Surrogate-model predictions

We ran ML-estimated r2SCAN+rVV10 on a NbGa3(112)/zinc silicon nitride (010) stack (remark: this method failed a lab check: work of separation) and found that its work of separation is 2.04 J/m². When Pm-3m LuPd(100) on Fddd TiGe2(010) is calculated with ML-estimated r2SCAN+rVV10, the work of separation is 2.64 J/m². We ran ML-estimated r2SCAN+rVV10 on a Pt2Ge3(100)/dinickel silicide (101) stack and found that its work of separation is 2.85 J/m². We ran ML-estimated r2SCAN+rVV10 on a SrPd2(100)/silver gallium selenide (101) stack (remark: this method failed a lab check: work of separation) and found that its work of separation is 1.93 J/m². When an yttrium fluorosulfide (10-10)/KTbS2(10-14) stack is calculated with ML-estimated r2SCAN+rVV10, the work of separation is 0.51 J/m². We ran ML-estimated r2SCAN+rVV10 on a FeNi3(100)/Mo3Al2C(100) stack and found that its work of separation is 4.74 J/m². We ran ML-estimated r2SCAN+rVV10 on Fm-3m CsF(100) on F-43m ZnSe(100) and found that its work of separation is 0.37 J/m². When an arsenic(0001)/potassium sulfide (111) stack is calculated with ML-estimated r2SCAN+rVV10 (remark: this method failed a lab check: work of separation), the work of separation is 0.27 J/m². When a nickel monoboride (110)/Y2BiO2(103) stack is calculated with ML-estimated r2SCAN+rVV10, the work of separation is 1.95 J/m². We ran ML-estimated r2SCAN+rVV10 on P63/mmc Ti(10-10) on I4/mcm W5Si3(110) and found that its work of separation is 4.85 J/m². When a Ti2InN(0001)/TaNi3(010) stack is calculated with ML-estimated r2SCAN+rVV10, the work of separation is 5.3 J/m². When a Pt3Te4(0001)/LaRh2(111) stack is calculated with ML-estimated r2SCAN+rVV10, the work of separation is 1.85 J/m². We ran ML-estimated r2SCAN+rVV10 on an AgLaOS(001)/manganese telluride (10-10) stack and found that its work of separation is 0.72 J/m². We ran ML-estimated r2SCAN+rVV10 on an iridium(110)/YPt2(100) stack and found that its work of separation is 4.54 J/m². When a Nb3B2(100)/TiW(100) [bcc (100)] stack is calculated with ML-estimated r2SCAN+rVV10, the work of separation is 5.25 J/m². We ran ML-estimated r2SCAN+rVV10 on a dinickel silicide (101)/sodium oxide (110) stack (remark: this method failed a lab check: work of separation) and found that its work of separation is 1.9 J/m². When Pnma Ni2Si(100) on Fm-3m ZrO2(110) is calculated with ML-estimated r2SCAN+rVV10 (remark: this method failed a lab check: work of separation), the work of separation is 1.88 J/m². We ran ML-estimated r2SCAN+rVV10 on P-6m2 MoC(10-11) on P63/mmc NbSe2(0001) and found that its work of separation is 1.73 J/m². We ran ML-estimated r2SCAN+rVV10 on a molybdenum monocarbide (10-10)/lanthanum disilicate (001) stack (remark: this method failed a lab check: work of separation) and found that its work of separation is 1.2 J/m². When P4/mmm MnAl(001) on R-3c InF3(11-20) is calculated with ML-estimated r2SCAN+rVV10 (remark: this method failed a lab check: work of separation), the work of separation is 2.28 J/m². We ran ML-estimated r2SCAN+rVV10 on a NaRhO2(10-14)/lithium fluoride (100) stack and found that its work of separation is 0.58 J/m². When the lanthanum(001)–dimolybdenum carbide (111) interface is calculated with ML-estimated r2SCAN+rVV10 (remark: this method has passed no lab check, and failed one on pairs that react), the work of separation is 3.08 J/m². We ran ML-estimated r2SCAN+rVV10 on R-3c InF3(0001) on R-3 ZnGeO3(0001) and found that its work of separation is 0.79 J/m². When a Nb3Au(100)/ferroelectric orthorhombic zirconia(110) stack is calculated with ML-estimated r2SCAN+rVV10 (remark: this method failed a lab check: work of separation), the work of separation is 2.44 J/m². When the scandium(0001)–palladium monosilicide (011) interface is calculated with ML-estimated r2SCAN+rVV10 (remark: this method has passed no lab check, and failed one on pairs that react), the work of separation is 3.85 J/m². When an yttrium dihydride (111)/thorium(100) stack is calculated with ML-estimated r2SCAN+rVV10, the work of separation is 1.59 J/m². We ran ML-estimated r2SCAN+rVV10 on I4/mmm NbGa3(101) on Pnma CaSc2O4(100) (remark: this method failed a lab check: work of separation) and found that its work of separation is 0.91 J/m². We ran ML-estimated r2SCAN+rVV10 on the thallium(0001)–strontium molybdate (112) interface (remark: this method failed a lab check: a work of adhesion's change between two substrates) and found that its work of separation is 0.47 J/m². We ran ML-estimated r2SCAN+rVV10 on a tungsten diboride (0001)/dizirconium silicide (101) stack and found that its work of separation is 4.21 J/m². When Pmmn Cu3Ge(100) on I41/amd Sn(100) is calculated with ML-estimated r2SCAN+rVV10, the work of separation is 1.57 J/m². When a nickel disilicide (111)/nickel subsulfide (01-12) stack is calculated with ML-estimated r2SCAN+rVV10, the work of separation is 2.83 J/m². We ran ML-estimated r2SCAN+rVV10 on Pnma Ni3B(010) on R-3c Zr3O(0001) and found that its work of separation is 5.24 J/m².